Surrogate-model predictions

According to estimated r2SCAN+rVV10, LuMg(100) on CaHI(001) (remark: this method failed a lab check: work of separation) has an interfacial work of separation of 0.43 J m-2.
According to estimated r2SCAN+rVV10, orthorhombic SrZrO3(010) on Sr3P4(100) has an interfacial work of separation of 0.92 J m-2.
According to estimated r2SCAN+rVV10, Fm-3m Ac(111) on I4/mmm Sr2TiO4(110) (remark: this method failed a lab check: work of separation) has an interfacial work of separation of 1.29 J m-2.
At the estimated r2SCAN+rVV10 level, MoSi2(001) on α-W(100) shows an interfacial work of separation of 5.96 J m-2.
At the estimated r2SCAN+rVV10 level, I41/amd Sn(100) on Fm-3m PbTe(100) (remark: this method failed a lab check: work of separation) shows an interfacial work of separation of 0.56 J m-2.
According to estimated r2SCAN+rVV10, LaRhO3(110) on BeO(0001)B has an interfacial work of separation of 2.97 J m-2.
According to estimated r2SCAN+rVV10, Li3N(11-20) on monoclinic ZrO2(111) has an interfacial work of separation of 2.21 J m-2.
At the estimated r2SCAN+rVV10 level, ScSe(100) on Sr2Ta2O7(010) (remark: this method failed a lab check: work of separation) shows an interfacial work of separation of 1.23 J m-2.
According to estimated r2SCAN+rVV10, Pnma TiB(210) on P-62m TaN(11-20) has an interfacial work of separation of 3.43 J m-2.
According to estimated r2SCAN+rVV10, Ti6O(10-10) on BaS3(001) (remark: this method failed a lab check: work of separation) has an interfacial work of separation of 4.37 J m-2.
At the estimated r2SCAN+rVV10 level, RuB2(110) on TaMoN(001) shows an interfacial work of separation of 2.07 J m-2.
According to estimated r2SCAN+rVV10, Zn(0001) on AuBr(001) (remark: this method failed a lab check: work of separation) has an interfacial work of separation of 0.33 J m-2.
According to estimated r2SCAN+rVV10, HfGe2(010) on Bi2Ti4O11(100) (remark: this method failed a lab check: work of separation) has an interfacial work of separation of 0.89 J m-2.
According to estimated r2SCAN+rVV10, ScAuSn(110) on AgInTe2(110) has an interfacial work of separation of 1.62 J m-2.
At the estimated r2SCAN+rVV10 level, PbF2(111) on XeF3(10-1) shows an interfacial work of separation of 0.26 J m-2.
At the estimated r2SCAN+rVV10 level, AgAlS2(101) on ZnAl2O4(100) shows an interfacial work of separation of 2.07 J m-2.
According to estimated r2SCAN+rVV10, TmIn3(110) on In(101) has an interfacial work of separation of 1.44 J m-2.
According to estimated r2SCAN+rVV10, Zr3Te(110) on RuS2(100) (remark: this method failed a lab check: work of separation) has an interfacial work of separation of 3.85 J m-2.
At the estimated r2SCAN+rVV10 level, Fe(110) on PbO(001) (litharge structure) (remark: this method failed a lab check: a work of adhesion's change between two substrates) shows an interfacial work of separation of 1.08 J m-2.
At the estimated r2SCAN+rVV10 level, TaP(101) on AgAlTe2(101) (remark: this method failed a lab check: work of separation) shows an interfacial work of separation of 1.52 J m-2.
According to estimated r2SCAN+rVV10, TaGe2(0001) on KSmS2(10-14) (remark: this method failed a lab check: work of separation) has an interfacial work of separation of 0.97 J m-2.
At the estimated r2SCAN+rVV10 level, SrCaGe(001) on NiF2(100) shows an interfacial work of separation of 0.86 J m-2.
At the estimated r2SCAN+rVV10 level, Fd-3m ZrMo2(110) on P31c Si3N4(10-10) (remark: this method failed a lab check: work of separation) shows an interfacial work of separation of 3.78 J m-2.
At the estimated r2SCAN+rVV10 level, Na(111) on Pd2B(101) shows an interfacial work of separation of 1.82 J m-2.
According to estimated r2SCAN+rVV10, a Pb(111)/Al2SiO5(001) (andalusite structure) stack (remark: this method failed a lab check: a work of adhesion's change between two substrates) has an interfacial work of separation of 0.44 J m-2.
According to estimated r2SCAN+rVV10, an Os(0001)/Si2N2O(010) (sinoite structure) stack (remark: this method failed its lab check) has an interfacial work of separation of 2.51 J m-2.
According to estimated r2SCAN+rVV10, Pmmn Ag3Sn(001) on Cmcm Sr3Sn2O7(100) (remark: this method failed a lab check: work of separation) has an interfacial work of separation of 0.68 J m-2.
At the estimated r2SCAN+rVV10 level, Yb(100) on AgScSe2(10-10) (remark: this method failed a lab check: work of separation) shows an interfacial work of separation of 1.91 J m-2.
At the estimated r2SCAN+rVV10 level, Pm-3m PdCu3(110) on R-3m CdCl2(0001) (remark: this method failed a lab check: work of separation) shows an interfacial work of separation of 0.47 J m-2.
According to estimated r2SCAN+rVV10, Fm-3m Cu(100) on Fm-3m K2S(111) (remark: this method failed a lab check: work of separation) has an interfacial work of separation of 0.4 J m-2.
At the estimated r2SCAN+rVV10 level, P-6m2 MoC(11-20) on Pm-3m FeNi3(110) shows an interfacial work of separation of 4.13 J m-2.
At the estimated r2SCAN+rVV10 level, a Ca(001)/RhSi(001) (FeSi structure) stack (remark: this method has passed no lab check, and failed one on pairs that react) shows an interfacial work of separation of 2.44 J m-2.